Properties predicted by machine learning for possibly hypothetical materials:

InPdZr₂ [Pmmm]; ML-r²SCAN; E_coh (SOC): 4.92 eV per atom
TaSc5C6 [C2/m]; ML-r²SCAN; E_coh (SOC): 6.85 eV per atom
H₂₄C₂₇N₄Cl₂O₁₂ [P1̄]; ML-r2SCAN+rVV10; E_coh (SOC): 4.87 eV per atom
MgPb₂Tl₃F₉ [P2₁/m]; ML-r²SCAN; E_coh (SOC): 3.64 eV per atom
PdSi₂ [Pa3̄]; ML-r²SCAN; E_coh (SOC): 4.55 eV per atom
CuRhCoTa [Pmmm]; ML-r²SCAN; E_coh (SOC): 5.61 eV per atom
MgCrIrAl [R-3m]; ML-r²SCAN; E_coh (SOC): 4.23 eV per atom
SnAlYGe [Pmmm]; ML-r²SCAN; E_coh (SOC): 4.03 eV per atom
Sn₉CoGa₃Zn₈Ti₃Y₁₂ [P6̄2m]; ML-r²SCAN; E_coh (SOC): 3.83 eV per atom
Sn₃Li₂Na₂F₁₀ [C2/c]; ML-r²SCAN; E_coh (SOC): 4.04 eV per atom
AlCuScNb [F4̄3m]; ML-r²SCAN; E_coh (SOC): 4.69 eV per atom
PbIn [P4/mmm]; ML-r²SCAN; E_coh (SOC): 2.08 eV per atom
SnY₅As₄ [I4/mmm]; ML-r2SCAN+rVV10; E_coh (SOC): 5.29 eV per atom
La₅Lu₃S₁₂ [I4̄3m]; ML-r²SCAN; E_coh (SOC): 5.75 eV per atom
Bi₂GaSc₈ [Immm]; ML-r²SCAN; E_coh (SOC): 3.89 eV per atom
CuPd₂Mg₈ [C2/m]; ML-r²SCAN; E_coh (SOC): 2.63 eV per atom
GaAuSr₂ [P2₁/m]; ML-r²SCAN; E_coh (SOC): 3.12 eV per atom
Y₃NTe₃ [C2/m]; ML-r2SCAN+rVV10; E_coh (SOC): 5.24 eV per atom
RbCuZrSe2S [Cmcm]; ML-r²SCAN; E_coh (SOC): 4.40 eV per atom
Zr₂TiErO [P4/mmm]; ML-r²SCAN; E_coh (SOC): 5.72 eV per atom
Pd5Ga4Ag4 [I4/m]; ML-r²SCAN; E_coh (SOC): 3.67 eV per atom
ZnAl₂GeSb₂As₂ [P1̄]; ML-r²SCAN; E_coh (SOC): 3.17 eV per atom
Au₂Pd₃BiBa [Cc]; ML-r²SCAN; E_coh (SOC): 3.75 eV per atom
InNiGeTe₃Pt₃ [Pmmm]; ML-r²SCAN; E_coh (SOC): 3.92 eV per atom
Bi₂Nb₄AuTe₂₀ [C2/c]; ML-r2SCAN+rVV10; E_coh (SOC): 3.24 eV per atom
AuPt₂Co₁₀Al₂Mn₃Ti₂ [F4̄3m]; ML-r²SCAN; E_coh (SOC): 4.67 eV per atom
AuPbNa [I4/mcm]; ML-r²SCAN; E_coh (SOC): 2.47 eV per atom
Cu₄La₃Te₄ [Immm]; ML-r²SCAN; E_coh (SOC): 4.15 eV per atom
ZnMg₂S₃ [P1̄]; ML-r2SCAN+rVV10; E_coh (SOC): 3.79 eV per atom
NiTi₁₀GeSi₄ [I422]; ML-r²SCAN; E_coh (SOC): 5.27 eV per atom
WTiMg₇Y₁₄La₇Ca₁₄ [P3̄m1]; ML-r²SCAN; E_coh (SOC): 3.10 eV per atom
Al₄PtTiY₂ [Amm2]; ML-r²SCAN; E_coh (SOC): 4.77 eV per atom